# ML estimates for possibly hypothetical materials (not simulated directly)

We ran ML-r2SCAN on the (10-13) surface of Co6CuP4 in P-6m2 and found that its electron work function is 4.7 eV.
We ran ML-r2SCAN on the (111) surface of Ba4MgO in P4/nmm and found that its electron work function is 2.4 eV.
When Ti5Be2Si3Mo3 in Pnma is calculated with ML-r2SCAN, the direction-averaged coefficient of linear thermal expansion (CLTE) at 300 K is 7 ppm/K.
When Ta–Sc–O–N glass (27.3 at.% Ta, 3 at.% Sc, 63.4 at.% O and 6.3 at.% N) is calculated with ML-HSE06 (remark: a learned potential made the glass), the predicted energy gap including band tails is 4.0 eV.
When Y3Ni in Pnma is calculated with ML-r2SCAN (remark: without LO-TO splitting), the highest optical phonon frequency at Γ is 175 cm^-1.
When a CaSc2O4 (100) [Pnma]/AgGaTe2 (110) [I-42d] stack is calculated with ML-r2SCAN+rVV10 with HSE06 band edges, the VBO (CaSc2O4 relative to AgGaTe2) is -1.8 eV.
When the (2-21) surface of La8Mn5O26SnSr2 in P1 is calculated with ML-r2SCAN, the surface energy σ is 1.2 J m⁻².
We ran ML-r2SCAN+rVV10 on the (010) surface of As2CrFr2 in Ibam and found that its electron work function is 1.7 eV.
We ran ML-r2SCAN+rVV10 on GeSeS glass (atomic ratio Ge:Se:S = 6:35:59) (remark: a learned potential made the glass) and found that its elastic modulus (E) is 11 GPa.
We ran ML-PBEsol on the (10-11) surface of BiSbSm2 in R-3m and found that its surface energy σ is 1.1 J m⁻².
We ran ML-r2SCAN+rVV10 on the (11-20) surface of OSe2Tb2 in P-62m (remark: 4f levels left out) and found that its ionization potential is 5.4 eV.
When the Rh (110)–SnS monolayer interface is calculated with ML-r2SCAN+rVV10, the unrelaxed interfacial cleavage energy is 3.7 J m⁻².
We ran ML-r2SCAN+D3 on GaAsSe glass (atomic ratio Ga:As:Se = 18:19:63) (remark: a learned potential made the glass) and found that its formation energy per atom is -0.3 eV atom⁻¹.
We ran ML-HSE06 on a learned potential's paths on vacancy-mediated Y self-diffusion in Ba3O9Y4 in R32 (ion charge: 3, path: the easiest) and found that its migration barrier Em is 2.3 eV.
We ran ML-r2SCAN on LaZn2Hf in P4/mmm and found that its Drude plasma frequency is 3.8 eV.
We ran ML-r2SCAN+U and HSE06 on CuF6SnZn in C2/c and found that its low-frequency dielectric constant is 17.
We ran ML-r2SCAN+rVV10 on GeSbTeSe glass (atomic ratio Ge:Sb:Te:Se = 9:9:75:7) (remark: a learned potential made the glass) and found that its elastic modulus (E) is 20 GPa.
When AuLa2PdPt in P21/m is calculated with ML-r2SCAN, the Drude plasma frequency is 3.0 eV.
When substitutional Ti on the Se site (TiSe) in CdCu2S2Se2Sn in Fmm2 is calculated with ML-DD-RSH-CAM (remark: further charges may be stable), the (0/−) charge transition level above the VBM is 1.3 eV.
We ran ML-r2SCAN on a neutral La monovacancy (VLa) in La2O6W in Pmn21 (La-rich limit) and found that its energy of formation is 11.9 eV.
We ran ML-r2SCAN+rVV10 on Zr–Si–B–Al–O glass (14.8 at.% Zr, 9.5 at.% Si, 5.6 at.% B, 5.3 at.% Al and 64.9 at.% O) (remark: a learned potential made the glass) and found that its formation energy per atom is -3.2 eV atom⁻¹.
We ran ML-r2SCAN on Ba3Ag on amorphous ZrO2, with 7 interfacial O atoms per nm² (remark: a learned potential made the glass; this method failed a lab check) and found that its effective workfunction Φ_eff is 3.6 eV.
We ran ML-r2SCAN+rVV10 on BaFrS4Sb in P21/m and found that its predicted energy band gap is 2.4 eV.
When the (102) surface of Ag16Be7CdGe8Se32 in P-4 is calculated with ML-r2SCAN, the surface energy σ is 0.4 J m⁻².
When Ge–Ta–O glass (29.1 at.% Ge, 3.6 at.% Ta and 67.3 at.% O) is calculated with ML-HSE06 (remark: a learned potential made the glass), the predicted energy gap including band tails is 4.9 eV.
When P42/nmc Nb4O5(100) on R-3 CaPtF6(01-12) is calculated with ML-r2SCAN+rVV10 (remark: this method failed a lab check), the interface separation energy is 3.9 J m⁻².
When a CaPtO3 (011) [Cmcm]/La2Si2O7 (011) [P21/c] stack is calculated with ML-r2SCAN+rVV10 with HSE06 band edges, the VBO (CaPtO3 relative to La2Si2O7) is 0.5 eV.
We ran ML-r2SCAN with HSE06 band edges on HfRh3 on AlN(10-10) (remark: this method failed a lab check) and found that its n-type Schottky barrier height is 3.0 eV.
When a Cl interstitial defect (Cl(i)) in BrTl in Pnma is calculated with an ML model of the study of a defect (r2SCAN, against HSE06's band edges) (remark: further charges may be stable), the defect formation energy at mid-gap under the most favorable growth conditions is 1.4 eV.
When B2CuO21Se4V2 in P-1 is calculated with ML-r2SCAN and r2SCAN+rVV10, the low-frequency dielectric constant is 8.
We ran ML-r2SCAN on AlAsSZn in C2/c and found that its formation energy from the elements is -0.7 eV atom⁻¹.
We ran ML-r2SCAN on the (001) surface of O8Sr3V2 in C2/m (from the bulk band edges) and found that its ionization potential is 4.7 eV.